Neural-network predictions for possibly hypothetical materials.

[ML-r2SCAN+rVV10] Ca3MnI8 (No. 148): hole mass (in the ab plane) = 2.68 m_e
[ML-r2SCAN+rVV10 shifted to the HSE06 gap] Rb3LaY2Te6 (P1): birefringence at long wavelengths = 0.138